Estimated by a model fitted to DFT

At the ML-predicted r2SCAN+rVV10 level, P63/mmc Ti2GaN(0001) on an I4/mmm Pr2O2Te(101) substrate (remark: this method failed a lab check: work of separation) shows a work of separation of 1.6 J/m².

At the ML-predicted r2SCAN+rVV10 level, P42/n Hf3Ge(100) on Pm-3m ScPt3(100) shows a work of separation of 5.1 J/m².